Estimates, from a fitted model

# ML-estimated melting point [kelvin]; ML-estimated incompressibility [GPa]
Pt3Si4: 1415, 184
PrBiO3: 1662, 87
Ga5O: 627, 64
Cd2BN2Cl: 1235, 75
SmCoSn5: 1059, 75
RbAsS2: 698, 14.4
ClO3 [I4/mcm, No. 140]: 234, 11.4
Cs9La3SiI4Cl18: 868, 14.4
TiGa: 1736, 116
Na4SiFe2S4O14: 900, 50
BaLiGaN2: 1407, 92
Te2S7: 511, 14.0
Zr5Pb4: 1834, 99
In2Rh3Se2: 1282, 97
HYbF4: 973, 66
Pd2Pb: 1152, 117
HgAl4As4S: 1512, 72
La3As: 1642, 44.5
Gd26In9Pd8 [P4/mbm, No. 127]: 1299, 56